Within ML-r²SCAN, Au3Ba2Ni4Th3Zn19 [Pm-3n] is found to have a K_0 of 93 GPa.
ahlfeldite (NiSeO3·2H2O) was studied in ML-r²SCAN+U+rVV10, where its K_0 equals 50 GPa.